Estimates, from a fitted model

# ML-estimated static dielectric constant; ML-estimated maximum zone-centre phonon frequency [cm⁻¹]; ML-estimated shear modulus μ [GPa]; ML-estimated atomic volume [Å³]
Fe2Ge2O7: 11.5, 890, 55, 11.67
B2ZrCeO7: 12.3, 1300, 61, 11.65
Ag5AlO4: 9.2, 680, 19.2, 14.61
Eu2Ti2S2O5 (space group I4/mmm): 27.8, 610, 62, 14.50
SrNdCoS3O13: 7.9, 1200, 35.8, 12.86
Na2CdV4O12: 8.7, 980, 24.7, 14.21
Ir2LuO10YYb2: 17.3, 740, 62, 12.46
Bi4.95P0.05Cu6.33Se7O4: 92, 440, 26.4, 18.70